Approximate values: calculated results with some random noise added.

Going by approximate r²SCAN+rVV10, the work of separation for hexagonal C(0001)/LaSF(001) (remark: this method failed a lab check: work of separation) should be about 0.5 J/m².
For Ag(111) on Pd-terminated PdCoO$_{2}$(0001), the work of separation at the approximate r²SCAN+rVV10 level of theory is 3.29 J/m².
What does approximate r²SCAN+rVV10 give for the work of separation of P213 CoSi(100) on Pm-3m LaPb3(100)? 2.6 J/m².
For MnF$_{2}$(110)/Si$_{2}$CN$_{4}$(100), we find the approximate r²SCAN+rVV10 work of separation to be 1.76 J/m².
For Pd(001) on Sc2O3(110) (bixbyite structure) (remark: this method failed a lab check: a work of adhesion's change between two substrates), we find the approximate r²SCAN+rVV10 work of separation to be about 1.3 J/m².
Within the approximate r²SCAN+rVV10 approximation, the work of separation for AgMg(110) on Sr$_{2}$TiO$_{4}$(001) (remark: this method failed a lab check: a work of adhesion's change between two substrates) takes the value about 1.74 J/m².
With the approximate r²SCAN+rVV10 functional, the work of separation for Sn(100) on TiO2-terminated BaTiO$_{3}$(001) (remark: this method failed a lab check: a work of adhesion's change between two substrates) works out to 0.7 J/m².
Here the work of separation for TiO$_{2}$(100) (P4$_{2}$/mnm)/GdTaO$_{4}$(010) is given by approximate r²SCAN+rVV10 as about 1.44 J/m².
With approximate r²SCAN+rVV10, the work of separation for MgGeAs$_{2}$(110)/La$_{2}$Si$_{2}$O$_{7}$(001) is about 0.9 J/m².
The short answer is that the approximate r²SCAN+rVV10 work of separation for TiS$_{2}$(0001)/ZnV$_{2}$O$_{6}$(10$\bar{1}$) is 0.5 J/m².
We consider Y$_{2}$SiO$_{5}$(10$\bar{1}$)/ZnF$_{2}$(110), for which the approximate r²SCAN+rVV10 work of separation is 0.93 J/m².
The value we adopt for the approximate r²SCAN+rVV10 work of separation of Pnnm CuSe2(001) on P21/c Pt5Se4(001) is about 0.74 J/m².
With the approximate r²SCAN+rVV10 functional, the work of separation for hexagonal Co(0001)/InTe(111) works out to 2.06 J/m².
